Compound, Space group, Method, Hyperbolic bandwidth [eV]
Cu3PdSr2Te4, P-4m2, ML-r²SCAN, 0.38
Ga8PdSi2, C2/m, ML-r²SCAN, 0.00
Mg3Al3ZrSc2, Amm2, ML-r²SCAN, 0.00
V2Te, P4/nmm, ML-r2SCAN+rVV10, 0.00